Surrogate-model predictions

{"compound": "Si-I", "system": "nearest-neighbor pair of substitutional aluminum on the silicon sublattice and silver on the silicon site", "method": "ML-predicted HSE06", "binding energy of the pair in charge state 0 [eV]": 1.21}
{"compound": "HfSiO4", "space_group": "I41/amd", "system": "migration of interstitial Mn, zircon-type, charge +1", "method": "ML-estimated r2SCAN", "long-range migration barrier [eV]": 0.67}
{"compound": "wurtzite GaN", "system": "1NN complex of a single Re atom replacing Ga with the As_N substitutional defect", "method": "ML-HSE06", "binding energy (positive if they attract) (Fermi level at the conduction band's bottom) [eV]": 0.63}
{"compound": "cubic BN", "system": "nearest-neighbour pair of the La-on-B substitution and one S atom in place of a host N atom", "method": "estimated HSE06", "binding energy (positive if they attract) (La_B(0) + S_N(+1) + 2 e⁻ → La_B–S_N(-1)) [eV]": 0.2}
{"compound": "LiTaO3", "space_group": "R3c", "system": "Zr_int, q = +2, rhombohedral", "method": "ML-predicted r2SCAN", "migration barrier [eV]": 1.9}
{"compound": "Hf0.5Zr0.5O2 in hafnia's polar orthorhombic form, with Hf and Zr in alternate (001) planes", "system": "complex of Li on the Hf site and Li on the Hf site", "method": "ML-HSE06", "remark": "shallow levels aren't counted", "0/-1 charge-state transition energy above the VBM [eV]": 1.18}
{"compound": "zircon (ZrSiO4)", "system": "As on O's site next to Si on O's site", "method": "ML-estimated HSE06", "remark": "shallow levels aren't counted", "(+7/+5) level measured from the valence band maximum [eV]": 0.65}
{"compound": "tetragonal GeO2", "system": "Ag on Ge's site next to Se on O's site", "method": "ML-HSE06", "pair binding energy for a Fermi level at mid-gap [eV]": 1.59}
{"compound": "bulk 2H-MoS2", "system": "nearest-neighbor pair of Ti on the Mo site and Mg in place of one Mo atom", "method": "ML-HSE06", "binding energy (positive if they attract) (between neutral defects) [eV]": 0.65}
{"compound": "β-Ga2O3", "space_group": "C2/m", "system": "aluminum substituting for gallium paired with a manganese atom occupying a gallium site", "method": "surrogate HSE06", "remark": "shallow levels aren't counted", "transition level for +2/+1 relative to the VBM [eV]": 0.54}
{"compound": "rhombohedral LaAlO3", "system": "nearest-neighbor pair of silicon on the aluminum site and selenium on the oxygen site", "method": "estimated HSE06", "stabilization energy of the pair in Se_O(+2) + Si_Al(+1) → Se_O–Si_Al(+3) [eV]": -0.12}
{"compound": "sapphire (Al2O3)", "system": "1NN complex of a single Sn atom replacing Al with the Sn-on-Al substitution", "method": "estimated HSE06", "neutral-state association energy [eV]": 1.2}
{"compound": "crystalline InGaZnO4, with Ga and Zn ordered in rows", "system": "substitutional Li on the In site and substitutional P on the Ga site on neighbouring sites", "method": "ML-predicted HSE06", "binding energy of the complex formed via Li_In(-1) + P_Ga(+2) → Li_In–P_Ga(+1) [eV]": 0.9}
{"compound": "wurtzite AlN", "system": "interstitial As in the +1 charge state", "method": "estimated r2SCAN", "kinetic barrier to long-range diffusion [eV]": 1.21}
{"compound": "In0.5Ga0.5As, with In and Ga in alternate (001) planes (the real alloy is mostly random)", "system": "Zr_Ga substitutional defect paired with substitutional C on the In site at nearest-neighbour distance", "method": "ML-HSE06", "charge-conserving binding energy for C_In(+1) + Zr_Ga(+1) + 2 e⁻ → C_In–Zr_Ga(0) [eV]": 0.14}
{"compound": "Si2N2O", "space_group": "Cmc21", "system": "Ni on Si's site next to P on O's site", "method": "ML-estimated HSE06", "remark": "shallow levels aren't counted", "transition level for +1/0 relative to the VBM [eV]": 1.52}